A fitted model's guesses for known or invented materials (not calculations):

formula; symmetry; method; γ_surf [J m⁻²]
Sc2SnSe(10-16) slab; P63/mmc, hexagonal; ML-r²SCAN; 0.84
PdMo2Ga(10-11) slab; P63/mmc, hexagonal; ML-r²SCAN; 2.15